| crystal | space group | theory | single-crystal elastic constant C44 [GPa] |
|---|---|---|---|
| orthorhombic Cd5As2O2 | Ima2, #46 | ML-r2SCAN+rVV10 | 17.2 |
| trigonal BaSrCu3 | P3m1, #156 | ML-r2SCAN+rVV10 | 7.1 |
| rhombohedral HfZr3ZnN2 | R-3m, #166 | ML-r2SCAN | 80.5 |
| tetragonal Ba3SbHf2O9 | P-4m2, #115 | ML-r2SCAN | 92.0 |